Machine-learned estimates follow: all values approximate what the named method would give, and none is a calculation or measurement. Some random noise has been added.

With the estimated HSE06 functional, the pairwise binding energy for a single Ti interstitial paired with the Li interstitial at nearest-neighbour distance in germanium (remark: all defects neutral) works out to about 0.83 eV.
With the estimated HSE06 functional, the pair stabilization energy (energy saved by combining two neutral defects into a neutral complex) for the Ta_Si substitutional defect directly beside the vanadium-on-Si substitution in Si works out to 2.2 eV.
Result for the 1NN complex of an interstitial C atom with W occupying one Si site in silicon (remark: all defects neutral), estimated HSE06 level, defect-pair binding energy: 2.86 eV.
Question: For interstitial O added to a vacancy whose nearest neighbours include two Al in germanium (remark: all defects neutral), what is the interstitial trapping energy in estimated HSE06? Answer: 3.3 eV.
Estimated HSE06 predicts the interstitial-to-cluster binding energy for the defect in germanium made by adding interstitial Pt to a dopant-vacancy complex of composition N4V (remark: all defects neutral) to be 1.0 eV.
[estimated HSE06] The neutral-state binding energy for Cr occupying one Si site and the Mn_Si substitutional defect on neighbouring sites in Si (Fd-3m) is 2.2 eV.
The pairing energy (isolated neutral defects minus neutral pair, positive if bound) obtained with estimated HSE06 for the nearest-neighbour pair of an interstitial Ag atom and Ag occupying one Ge site in SiGe, ordered as zinc blende (the real alloy is random) is 1.4 eV.
The estimated HSE06 defect-pair binding energy for the 1NN complex of an extra Pd atom between lattice sites with Zr at an interstitial site in silicon (remark: all defects neutral) is 1.0 eV.
Within the estimated HSE06 approximation, the complex binding energy (sum of the two neutral formation energies minus that of the neutral pair) for an empty Ge lattice site next to Ru occupying one Si site in SiGe, ordered as zinc blende (the real alloy is random) takes the value 2.7 eV.
The estimated HSE06 number for the binding energy (energy released when two neutral defects form a neutral pair) of the nearest-neighbour configuration of an extra Cu atom between lattice sites and an extra Fe atom between lattice sites in SiGe (F-43m) is about 0.46 eV.
Modelling a monovacancy with two Al and two Ge substituted in its first shell in Si with estimated HSE06, one finds that the total binding energy (energy released on assembling the neutral cluster from isolated neutral defects) is 3.41 eV.
In this work, the binding energy (cost of moving the two defects far apart, all species neutral) for the Ta_Si substitutional defect and one Cr atom in an interstitial position on neighbouring sites in silicon at the estimated HSE06 level is 1.6 eV.
Modelling a complex of one vacancy and three In and one Mg on adjoining lattice sites in silicon with estimated HSE06, one finds that the total neutral-cluster binding energy is about 6.28 eV.
